formula; method; remark; Young's modulus [GPa]
amorphous silicon hafnium aluminum oxide (Si₀.₇₈Hf₀.₁₈Al₀.₀₄O₁.₉₈); ML-r2SCAN+rVV10; a learned potential made the glass; 71